Estimates, from a fitted model

Columns: ML-estimated elastic constant C44 [gigapascals]; ML-estimated bulk modulus [GPa]
Pt0.3Re0.7 (P63/mmc, #194): 196, 360
SnC: 115, 140
CaWMoO6: 41.5, 110
Zr0.7Ti0.3C0.94: 164, 220
Mo5.26Co7.74: 100, 240
Rh0.9Pd0.1: 158, 250
Cs7Cd3Cl13: 3.89, 15
Ti0.8Ta0.2: 31.0, 110